Values estimated by a neural network for real and hypothetical materials:

ML-r²SCAN run on GdTa3O9 [P-1] finished: me* = 1.33 m₀
ML-r2SCAN+U run on RbVO2 [P4/mnc] finished: me* = 4.4 m₀
ML-r2SCAN+rVV10 run on C9H9Cl3 [P-1, no. 2] finished: me* = 3.0 m₀
ML-r²SCAN run on strontium scandium phosphide Sr3Sc2P4 [C2/c, no. 15] finished: me* = 1.69 m₀
ML-r²SCAN run on ClLa2NO [C2/m, no. 12] finished: me* = 1.47 m₀
ML-r2SCAN+rVV10 run on TiWN4H2 [Pm] finished: me* = 0.96 m₀
ML-r2SCAN+rVV10 run on C20H16N14Fe [P-1, no. 2] finished: me* = 9.8 m₀
ML-r²SCAN run on lead erbium sulfide PbEr2S4 [Pnma, no. 62] finished: me* = 0.97 m₀
ML-r²SCAN run on CuHo2O12Si4 [P-1, no. 2] finished: me* = 24.2 m₀
ML-r2SCAN+rVV10 run on rubidium calcium chloride Rb6CaCl8 [R-3, no. 148] finished: me* = 0.47 m₀
ML-r²SCAN run on magnesium zinc indium fluoride Mg2ZnIn6F12 [I4/mmm, no. 139] finished: me* = 0.48 m₀
ML-r²SCAN run on calcium zinc tin oxide CaZnSnO4 [Imma, no. 74] finished: me* = 0.32 m₀
ML-r2SCAN+U run on CNa3O7PTa [P2_1/m, no. 11] finished: me* = 8.1 m₀
ML-r2SCAN+rVV10 run on Cs2SnSb2S6 [P-3] finished: me* = 0.52 m₀
ML-r²SCAN run on KS4 [C2, no. 5] finished: me* = 1.40 m₀
ML-r2SCAN+rVV10 run on barium zinc arsenide Ba2Zn2As3 [C2/m, no. 12] finished: me* = 0.36 m₀
ML-r²SCAN run on LiVO3 [R-3c] finished: me* = 1.40 m₀
ML-r2SCAN+rVV10 run on silver cadmium chloride Ag2Cd3Cl8 [C2/m, no. 12] finished: me* = 0.35 m₀
ML-r²SCAN run on copper zinc platinum oxide CuZnPtO4 [Imma, no. 74] finished: me* = 1.92 m₀
ML-r2SCAN+rVV10 run on TlMgInBr6 [P312] finished: me* = 0.85 m₀
ML-r2SCAN+rVV10 run on C11H8BrN5O7 [P-1, no. 2] finished: me* = 8.2 m₀
ML-r²SCAN run on Bi24O41P2 [P222, no. 16] finished: me* = 0.61 m₀
ML-r²SCAN run on B9Cs4O9 [P-1, no. 2] finished: me* = 1.47 m₀
ML-r²SCAN run on CuSScSrTe2 [Cmcm, no. 63] finished: me* = 0.56 m₀